Approximate values: calculated results with some random noise added.

For a system consisting of β-AlGaO3/β-Al1.5In0.5O3 on β-Al1.5In0.5O3(010), the approximate dielectric-dependent hybrid + SOC CBO (second layer relative to the first layer) is about 0.00 eV.
As for GaAs0.625Sb0.375/AlAs0.75Sb0.25 on InP(001), the CBO (second layer relative to the first layer) with approximate HSE06 + SOC comes out at about 0.41 eV.
We report the approximate HSE06 + SOC CBO (second layer relative to the first layer) for the Al0.9375In0.0625P/Ga0.1875Al0.8125P interface on GaP(001) as -0.08 eV.
For the Al0.9375In0.0625As/GaSb0.25As0.75 interface on In0.0625Al0.9375As(110), the CBO (second layer relative to the first layer) expected from approximate HSE06 + SOC is about -0.1 eV.
Turning to the gallium nitride/In0.0625Al0.4375Ga0.5N interface on GaN(0001), the approximate HSE06 + SOC CBO (second layer relative to the first layer) amounts to about 0.13 eV.
This section concerns the yttrium indium oxide/lead hafnate interface on NdScO3(001) (remark: this method failed a lab check: barrier for electrons), whose CBO (second layer relative to the first layer) in approximate dielectric-dependent hybrid + SOC is -1.02 eV.
Method: approximate dielectric-dependent hybrid + SOC; property: CBO (second layer relative to the first layer); structure: the lanthanum lutetium oxide/lanthanum scandate interface on BaSnO3(001) (remark: this method failed a lab check: barrier for electrons); value: about -0.84 eV.
Checked the approximate dielectric-dependent hybrid + SOC CBO (second layer relative to the first layer) for the β-AlGaO3/β-Ga1.5Al0.5O3 interface on β-Ga2O3(010) and got -0.51 eV.
The entry for the ZnTe0.5625S0.4375/zinc selenide interface on GaAs(110) records the approximate HSE06 + SOC CBO (second layer relative to the first layer) as -0.40 eV.
